The numbers that follow are not calculations or measurements: all are machine-learned estimates of what the specified method would give. Some random noise has been added.

The ML-estimated HSE06 prediction for the binding energy (positive if they attract) (between neutral defects) of the Cd-S pair (Cd$_\text{Ge}$–S$_\text{Ge}$) in diamond-cubic Ge (Fd$\bar{3}$m) is 2.3 eV.
Note that the ML-estimated r2SCAN bulk-to-interface segregation energy for O at an interstitial site located at the Si(111)/TiN (rock salt) boundary (remark: an idealized interface) is about -0.7 eV.
What does ML-estimated r2SCAN give for the interfacial work of separation of the Zn(0001)/Ti-ended Ti2AlC(0001) (211 MAX structure) boundary decorated with 8.9 atoms of Cl per square nanometre (remark: not checked against measurements)? 0.2 J/m².
What does ML-estimated HSE06 give for the E$_{bind}$ for neutral pair from neutral constituents (energy released on pairing) of interstitial Ag next to interstitial Li in rutile SnO2 (P42/mnm)? 0.9 eV.
ML-estimated r2SCAN separation energy per unit area (after relaxation, impurity kept on the side that minimizes the energy) for the CuAu(101)/Nb2C(01-11) (anti-CdI2 structure) junction incorporating 7.5 C atoms per square nanometre (remark: not checked against measurements): 2.11 J/m².
As for bismuth at the germanium position complexed with a palladium interstitial in zinc-blende Si0.5Ge0.5 (ordered alloy), the E_bind for neutral pair from neutral constituents (positive if bound) with ML-estimated HSE06 comes out at 0.02 eV.
Within ML-estimated r2SCAN+rVV10, the relaxed work of separation (impurity left on the energetically preferred surface) for a film of Ag(111) on MoB(110) (α-MoB structure) with 8.9 atoms of Ti per square nanometre at the interface (remark: this method has passed no lab check, and failed one on pairs that react) comes to about 2.6 J/m².
Method: ML-estimated HSE06; property: binding energy of the complex (positive if bound) for neutral defects; structure: Cu on Sn's site next to interstitial N in alpha-SnO (P4/nmm); value: 0.7 eV.
For the relaxed work of separation (impurity left on the energetically preferred surface) for Sc2O3(110) (bixbyite structure) covered first with Mg at a dose of 2.9e14 cm^-2 and then with Mo(110) (remark: this method failed a lab check: a work of adhesion's change between two substrates), the ML-estimated r2SCAN+rVV10 value is 1.5 J/m².
The table lists the ML-estimated r2SCAN dopant segregation energy for the Mn interstitial at the interface of Ge(001) with an overlayer of Zn (remark: an idealized interface) as -2.0 eV.
The interfacial dopant segregation energy that ML-estimated r2SCAN assigns to one Hf atom in an interstitial position where Ni2B (relaxed from COD 1511265) meets Si(001) (remark: an idealized interface) is -2.28 eV.
The ML-estimated r2SCAN relaxed interfacial work of separation for VN(001) (rock salt structure) covered first with Mg at a coverage of 0.69 ML and then with Rh(111) (remark: not checked against measurements) is 1.1 J/m².
System: the BSnV cluster in diamond cubic Si (Fd-3m) (remark: all defects neutral); functional: ML-estimated HSE06; total cluster binding energy: 2.0 eV.
Note on a single Nb interstitial at the Au (fcc)/Si(111) interface (remark: an idealized interface): interfacial dopant segregation energy with ML-estimated r2SCAN is -1.7 eV.
Method: ML-estimated HSE06; property: binding energy (isolated defects minus complex) for neutral pair from neutral constituents; structure: Ca on Be's site next to interstitial Cl in wurtzite BeO (P63mc); value: 1.3 eV.
The ML-estimated r2SCAN number for the interfacial work of separation of Fe(110) on BaO-ended BaTiO3(001) (cubic perovskite structure) with an amount of C equivalent to 0.73 ML between them (remark: not checked against measurements) is 0.56 J/m².
